Machine-learning estimates, not calculations

Calculations on B on Hf's site next to Ta on Hf's site in HfZrO4 (Pc) (an ordered alloy) with ML-estimated hybrid DFT (HSE06) (remark: shallow levels aren't counted) yield a transition level ε(2−/3−) measured down from the CBM of 0.34 eV.
With ML-predicted hybrid DFT (HSE06), we obtain for the Li_Al–Ge_Al center in sapphire (Al2O3) (remark: shallow levels aren't counted) a transition level ε(−/3−) measured down from the CBM of 1.59 eV.